Estimated by a model fitted to DFT

Compound; Symmetry; Case; Functional; Binding energy (positive if they attract) (Be_Zr(-1) + Ni_i(+2) → Be_Zr–Ni_i(+1)) [eV]
monoclinic ZrO2; P21/c; Be on Zr's site next to interstitial Ni; ML-predicted HSE06 hybrid DFT; 2.49